Learned estimates of DFT results for materials that may not exist (not calculations):

Within ML-DFT (r2SCAN), MgLa6Ge2Se14 (P3, no. 143) is found to have a hole mass (in the ab plane) of 1.16 m_e. TaZn2LaRa2O8 (P4/mmm, no. 123) was studied in ML-DFT (r2SCAN), where its hole mass (in the ab plane) equals 0.47 m_e. VCaSc2O6 (R3, no. 146) was studied in ML-r2SCAN+U, where its hole mass (in the ab plane) equals 14.8 m_e. ZnMg2Li3As3 (P3m1, no. 156) was studied in ML-DFT (r2SCAN), where its hole mass (in the ab plane) equals 0.51 m_e. Hg2SrGeP4 (P-3, no. 147) was studied in ML-DFT (r2SCAN), where its hole mass (in the ab plane) equals 0.54 m_e. BiLa3Li4Se8 (R-3m, no. 166) was studied in ML-DFT (r2SCAN), where its hole mass (in the ab plane) equals 1.11 m_e. Within ML-r2SCAN+U, VTi2Sr3O9 (P-3m1, no. 164) is found to have a hole mass (in the ab plane) of 3.4 m_e. MgBeMn2P4 (I-4) was studied in ML-DFT (r2SCAN), where its hole mass (in the ab plane) equals 1.29 m_e. SnKCl3 (R-3, no. 148) was studied in ML-r2SCAN+rVV10, where its hole mass (in the ab plane) equals 3.2 m_e. Within ML-DFT (r2SCAN), SmOI (P4/nmm) is found to have a hole mass (in the ab plane) of 0.80 m_e. Within ML-r2SCAN+U+rVV10, Mo3VCs3I6Cl6 (R-3c, no. 167) is found to have a hole mass (in the ab plane) of 7.8 m_e. CdRaPoO (P6_3mc, no. 186) was studied in ML-r2SCAN+rVV10, where its hole mass (in the ab plane) equals 0.43 m_e. Within ML-DFT (r2SCAN), Ga2Zn8O11 (P-3m1, no. 164) is found to have a hole mass (in the ab plane) of 1.50 m_e. FeCoK2O4 (I-4, no. 82) was studied in ML-r2SCAN+U, where its hole mass (in the ab plane) equals 4.3 m_e. Within ML-r2SCAN+rVV10, HgCs2GeTe4 (I-42m, no. 121) is found to have a hole mass (in the ab plane) of 0.84 m_e. Within ML-DFT (r2SCAN), KRbSO4 (P31c, no. 159) is found to have a hole mass (in the ab plane) of 11.2 m_e. BiOAt (P4/nmm, no. 129) was studied in ML-r2SCAN+rVV10, where its hole mass (in the ab plane) equals 0.41 m_e. Fr3YP2O8 (P-3m1, no. 164) was studied in ML-DFT (r2SCAN), where its hole mass (in the ab plane) equals 8.0 m_e. Within ML-DFT (r2SCAN), AuKF4 (I4/mcm, no. 140) is found to have a hole mass (in the ab plane) of 5.6 m_e. Pb2BiNaF8 (I422, no. 97) was studied in ML-DFT (r2SCAN), where its hole mass (in the ab plane) equals 3.4 m_e. Within ML-DFT (r2SCAN), LaFSe (P6_3/mmc, no. 194) is found to have a hole mass (in the ab plane) of 1.18 m_e. Within ML-r2SCAN+rVV10, Rb7O2F3 (I4/mmm, no. 139) is found to have a hole mass (in the ab plane) of 1.24 m_e. Within ML-DFT (r2SCAN), Ra3CdGe2O8 (P-3m1) is found to have a hole mass (in the ab plane) of 4.5 m_e. Within ML-r2SCAN+U, Mn7GeP15O51 (I4/mmm) is found to have a hole mass (in the ab plane) of 15.2 m_e. Within ML-r2SCAN+U, V2NiBaNa2O8 (P-3, no. 147) is found to have a hole mass (in the ab plane) of 4.1 m_e. SnCl4 (I4_1/a, no. 88) was studied in ML-DFT (r2SCAN), where its hole mass (in the ab plane) equals 11.2 m_e. FeCuEuRaO5 (P4mm, no. 99) was studied in ML-r2SCAN+U, where its hole mass (in the ab plane) equals 0.56 m_e. Within ML-DFT (r2SCAN), Li3Y3(BO3)4 (P63mc) is found to have a hole mass (in the ab plane) of 1.77 m_e. Within ML-DFT (r2SCAN), SrPa2PuO8 (I-4m2) is found to have a hole mass (in the ab plane) of 3.3 m_e. AuTaS2 (P63/mmc) was studied in ML-DFT (r2SCAN), where its hole mass (in the ab plane) equals 0.59 m_e. Within ML-r2SCAN+U, VMnLaSrO6 (I-4, no. 82) is found to have a hole mass (in the ab plane) of 3.8 m_e. SnSrLi2Se4 (I-42m, no. 121) was studied in ML-DFT (r2SCAN), where its hole mass (in the ab plane) equals 0.65 m_e.